Surrogate-model predictions

{"compound": "OsB2(110) (ruthenium diboride type) with an Ir(001) overlayer", "method": "ML-predicted r2SCAN+rVV10", "remark": "this method has passed no lab check, and failed one on pairs that react", "work of separation [J/m^2]": 5.05}
{"compound": "hexagonal MoN(10-10)/tetragonal V3B2(201) interface", "method": "ML-predicted r2SCAN+rVV10", "work of separation [J/m^2]": 4.72}
{"compound": "Fm-3m Cu(110) on I4/mmm MoSi2(001)", "method": "ML-predicted r2SCAN+rVV10", "work of separation [J/m^2]": 3.24}
{"compound": "cubic YZn(110)/rhombohedral CaPtF6(01-12) interface", "method": "ML-predicted r2SCAN+rVV10", "remark": "this method failed a lab check: work of separation", "work of separation [J/m^2]": 4.64}
{"compound": "Fm-3m ScSe(100) on P42/mnm TaO2(100)", "method": "ML-predicted r2SCAN+rVV10", "work of separation [J/m^2]": 1.39}
{"compound": "P63/mmc Tc(0001) on Pm-3m NiAl(111)", "method": "ML-predicted r2SCAN+rVV10", "work of separation [J/m^2]": 4.16}
{"compound": "fcc Al(100)/orthorhombic Ir3Si4(100) interface", "method": "ML-predicted r2SCAN+rVV10", "work of separation [J/m^2]": 2.68}
{"compound": "anti-PbCl2-type Cs2S(100)/tetragonal ZnGa2S4(100) interface", "method": "ML-predicted r2SCAN+rVV10", "work of separation [J/m^2]": 0.43}
{"compound": "C15 NdPt2(100)/hexagonal ZnO(10-10) interface", "method": "ML-predicted r2SCAN+rVV10", "remark": "this method failed a lab check: work of separation", "work of separation [J/m^2]": 2.43}
{"compound": "rhombohedral Bi(0001)/rhombohedral ZrCl2(0001) interface", "method": "ML-predicted r2SCAN+rVV10", "remark": "this method failed a lab check: work of separation", "work of separation [J/m^2]": 0.22}
{"compound": "1T-PtTe2(0001)/AlB2-type ThNi2(0001) interface", "method": "ML-predicted r2SCAN+rVV10", "work of separation [J/m^2]": 2.33}
{"compound": "tetragonal Sr2TiO4(110)/SiO2(100) [P41212] interface", "method": "ML-predicted r2SCAN+rVV10", "work of separation [J/m^2]": 2.24}
{"compound": "fcc Rh(111)/C15 HfMo2(111) interface", "method": "ML-predicted r2SCAN+rVV10", "work of separation [J/m^2]": 6.02}
{"compound": "P4/mbm Ta3B2(110) on Fm-3m CaTe(100)", "method": "ML-predicted r2SCAN+rVV10", "remark": "this method failed a lab check: work of separation", "work of separation [J/m^2]": 1.41}
{"compound": "cubic Mo3Si(110)/cubic BAs(110) interface", "method": "ML-predicted r2SCAN+rVV10", "remark": "this method failed a lab check: work of separation", "work of separation [J/m^2]": 3.32}
{"compound": "Ta2Si(112) (CuAl2 type) with a Ce(001) overlayer", "method": "ML-predicted r2SCAN+rVV10", "remark": "this method has passed no lab check, and failed one on pairs that react", "work of separation [J/m^2]": 3.2}
{"compound": "tetragonal Ti4O5(001)/tetragonal Ag2BaGeS4(001) interface", "method": "ML-predicted r2SCAN+rVV10", "remark": "this method failed a lab check: work of separation", "work of separation [J/m^2]": 1.11}
{"compound": "antifluorite Rh2P(111)/cubic LaPd3(111) interface", "method": "ML-predicted r2SCAN+rVV10", "work of separation [J/m^2]": 2.47}
{"compound": "hexagonal Ho(10-11)/tetragonal Mo5Si3(100) interface", "method": "ML-predicted r2SCAN+rVV10", "work of separation [J/m^2]": 3.5}
{"compound": "tetragonal Mn2Au(001)/B2 HoMg(100) interface", "method": "ML-predicted r2SCAN+rVV10", "work of separation [J/m^2]": 2.78}
{"compound": "R-3c Ni3C(01-12) on P-6m2 WC(11-20)", "method": "ML-predicted r2SCAN+rVV10", "work of separation [J/m^2]": 4.51}
{"compound": "P63/mmc Ti3Al(10-10) on P42/mnm IrO2(101)", "method": "ML-predicted r2SCAN+rVV10", "work of separation [J/m^2]": 6.26}
{"compound": "orthorhombic BiInO3(010)/orthorhombic SrN6(011) interface", "method": "ML-predicted r2SCAN+rVV10", "work of separation [J/m^2]": 1.03}
{"compound": "Cmcm TaB(001) on Im-3m Na(100)", "method": "ML-predicted r2SCAN+rVV10", "work of separation [J/m^2]": 1.26}
{"compound": "Rh(111) on Na2O(111) (antifluorite structure)", "method": "ML-predicted r2SCAN+rVV10", "remark": "this method failed a lab check: a work of adhesion's change between two substrates", "work of separation [J/m^2]": 0.62}
{"compound": "MAX-phase Ti2GaN(0001)/tetragonal Zr2Ni(110) interface", "method": "ML-predicted r2SCAN+rVV10", "work of separation [J/m^2]": 3.97}
{"compound": "hexagonal InGaO3(10-10)/rhombohedral KLuS2(0001) interface", "method": "ML-predicted r2SCAN+rVV10", "work of separation [J/m^2]": 0.54}
{"compound": "C2/m Ni3Sn4(100) on I-42d AgGaS2(101)", "method": "ML-predicted r2SCAN+rVV10", "remark": "this method failed a lab check: work of separation", "work of separation [J/m^2]": 1.71}
{"compound": "tetragonal Mo3B2(201)/orthorhombic Cu2SnTe3(010) interface", "method": "ML-predicted r2SCAN+rVV10", "work of separation [J/m^2]": 2.22}
{"compound": "cubic NiMnSb(110)/C15 PrMg2(100) interface", "method": "ML-predicted r2SCAN+rVV10", "work of separation [J/m^2]": 2.3}
{"compound": "tetragonal VNi3(001)/hexagonal Ti(10-10) interface", "method": "ML-predicted r2SCAN+rVV10", "work of separation [J/m^2]": 5.34}
{"compound": "cubic HfB12(110)/C15 YPt2(110) interface", "method": "ML-predicted r2SCAN+rVV10", "work of separation [J/m^2]": 4.34}